Predictions of a model fitted to DFT for materials that may not exist:

When CoAl3 in Pnma is calculated with ML-r2SCAN, the lowest plasmon energy is 18 eV.
When Sr4In10Pt4Rh in I4mm is calculated with ML-r2SCAN, the lowest plasmon energy is 12 eV.
We ran ML-r2SCAN on Sr3Mg12Nb9In26 in P2/m and found that its lowest plasmon energy is 13 eV.
We ran ML-r2SCAN on SrLaFe8B2 in P6/mmm and found that its lowest plasmon energy is 12 eV.